Predictions of a model fitted to DFT for materials that may not exist.

Calculations on AlGe$_{2}$Mg$_{2}$P$_{5}$ (C222$_{1}$, orthorhombic) with ML-hybrid DFT (HSE06) yield a high-frequency dielectric constant of 7.8.
With ML-hybrid DFT (HSE06), we obtain for F$_{8}$RaSr$_{3}$ (Pm$\bar{3}$m, cubic) a high-frequency dielectric constant of 2.2.
Calculations on Ac$_{7}$Cu$_{21}$S$_{24}$Si$_{2}$ (Aea2, orthorhombic) with ML-hybrid DFT (HSE06) yield a high-frequency dielectric constant of 6.9.
With ML-hybrid DFT (HSE06), we obtain for Be$_{7}$Mg$_{2}$S$_{16}$Zn$_{7}$ (C222, orthorhombic) a high-frequency dielectric constant of 4.9.